Estimates, from a fitted model

ML-estimated lattice constant c [Å]
DySc3(BO3)4 (R32) is 9.55
FeCuI4 (I-4) is 9.30
As₄Rh₆Cl (P6̄m2, No. 187) is 3.763
Fe3SnInSO (R-3m) is 16.52
Ir₂As (P6̄2m, No. 189) is 3.987
SrCu₂Sn₂ (P4/nmm, No. 129) is 10.59
BTe₂Au₂ (P6₃/mmc, No. 194) is 11.46
CeFeSi3 (P63/mmc) is 8.98